Q: What does ML-r2SCAN give for Mg-W amorphous alloy (32 at.% W, balance Mg) (remark: a learned potential made the glass; the modulus is about 15% above a fully relaxed glass's)?
A: The Young modulus is 68 GPa.

Q: What does ML-r2SCAN+rVV10 give for amorphous Cu57Si43 oxide (remark: a learned potential made the glass)?
A: The Young modulus is 65 GPa.

Task: estimate the ML-r2SCAN result for Fe-P-Co-Ti amorphous alloy (24 at.% P, 20 at.% Co and 9 at.% Ti, balance Fe) (remark: a learned potential made the glass; the modulus is about 15% above a fully relaxed glass's).
Answer: Young modulus 156 GPa

Task: estimate the ML-r2SCAN result for Fe-B-Ta amorphous alloy (14 at.% B and 10 at.% Ta, balance Fe) (remark: a learned potential made the glass; the modulus is about 15% above a fully relaxed glass's).
Answer: Young modulus 162 GPa

Task: estimate the ML-r2SCAN+rVV10 result for amorphous boron tantalum oxide (Ta/(B+Ta) = 0.47) (remark: a learned potential made the glass).
Answer: Young modulus 66 GPa

Q: What does ML-r2SCAN+rVV10 give for a-S-As-Sb-Ge (20 at.% As, 16 at.% Sb and 12 at.% Ge, balance S) (remark: a learned potential made the glass)?
A: The Young modulus is 19.3 GPa.

Q: What does ML-r2SCAN+rVV10 give for amorphous zinc tungsten indium silicon oxide (W/(Zn+W+In+Si) = 0.28, In/(Zn+W+In+Si) = 0.16, Si/(Zn+W+In+Si) = 0.07) (remark: a learned potential made the glass)?
A: The Young modulus is 67 GPa.

Q: What does ML-r2SCAN+rVV10 give for amorphous Sb20Ti13Te34S33 (remark: a learned potential made the glass)?
A: The Young modulus is 24.8 GPa.

Q: What does ML-r2SCAN+rVV10 give for a-Ge-As-Sb (7 at.% As and 3 at.% Sb, balance Ge) (remark: a learned potential made the glass)?
A: The Young modulus is 71 GPa.

Task: estimate the ML-r2SCAN+rVV10 result for amorphous hafnium indium tin gallium oxide (In/(Hf+In+Sn+Ga) = 0.28, Sn/(Hf+In+Sn+Ga) = 0.18, Ga/(Hf+In+Sn+Ga) = 0.1) (remark: a learned potential made the glass).
Answer: Young modulus 128 GPa

Q: What does ML-r2SCAN+rVV10 give for amorphous Si55K19Mg16Ge10 oxide (remark: a learned potential made the glass)?
A: The Young modulus is 53 GPa.

Task: estimate the ML-r2SCAN result for Cu-Hf amorphous alloy (22 at.% Hf, balance Cu) (remark: a learned potential made the glass; the modulus is about 15% above a fully relaxed glass's).
Answer: Young modulus 97 GPa

Q: What does ML-r2SCAN+rVV10 give for a-IGTO (In:Ga:Sn = 72:25:3) (remark: a learned potential made the glass)?
A: The Young modulus is 111 GPa.

Task: estimate the ML-r2SCAN+rVV10 result for amorphous Al65Zr18Ti17 oxide (remark: a learned potential made the glass).
Answer: Young modulus 149 GPa

Q: What does ML-r2SCAN+rVV10 give for amorphous Hf93C7 oxide (remark: a learned potential made the glass)?
A: The Young modulus is 147 GPa.

Task: estimate the ML-r2SCAN+rVV10 result for amorphous silicon barium aluminum magnesium oxide (Ba/(Si+Ba+Al+Mg) = 0.28, Al/(Si+Ba+Al+Mg) = 0.1, Mg/(Si+Ba+Al+Mg) = 0.09) (remark: a learned potential made the glass).
Answer: Young modulus 61 GPa

Q: What does ML-r2SCAN+rVV10 give for amorphous tantalum zirconium silicon aluminum oxide (Zr/(Ta+Zr+Si+Al) = 0.25, Si/(Ta+Zr+Si+Al) = 0.06, Al/(Ta+Zr+Si+Al) = 0.04) (remark: a learned potential made the glass)?
A: The Young modulus is 98 GPa.

Task: estimate the ML-r2SCAN+rVV10 result for amorphous bismuth tantalum oxide (Ta/(Bi+Ta) = 0.36) (remark: a learned potential made the glass).
Answer: Young modulus 60 GPa

Task: estimate the ML-r2SCAN result for a-W7N3 (remark: a learned potential made the glass; the modulus is about 15% above a fully relaxed glass's).
Answer: Young modulus 237 GPa

Q: What does ML-r2SCAN+rVV10 give for amorphous silicon calcium phosphorus titanium oxide (Ca/(Si+Ca+P+Ti) = 0.29, P/(Si+Ca+P+Ti) = 0.14, Ti/(Si+Ca+P+Ti) = 0.09) (remark: a learned potential made the glass)?
A: The Young modulus is 65 GPa.

Q: What does ML-r2SCAN+rVV10 give for amorphous titanium hafnium lanthanum oxide (Hf/(Ti+Hf+La) = 0.19, La/(Ti+Hf+La) = 0.12) (remark: a learned potential made the glass)?
A: The Young modulus is 122 GPa.

Q: What does ML-r2SCAN+rVV10 give for a-Ti-H-N (35 at.% H and 10 at.% N, balance Ti, ρ = 2.025 g/cm³) (remark: a learned potential made the glass)?
A: The Young modulus is 131 GPa.

Q: What does ML-r2SCAN+rVV10 give for amorphous phosphorus lanthanum aluminum oxide (P0.84La0.12Al0.04O2.34) (remark: a learned potential made the glass)?
A: The Young modulus is 53 GPa.

Task: estimate the ML-r2SCAN+rVV10 result for a-LaHfYON (23.4 at.% La, 9.8 at.% Hf, 7.8 at.% Y, 44.3 at.% O and 14.8 at.% N) (remark: a learned potential made the glass).
Answer: Young modulus 89 GPa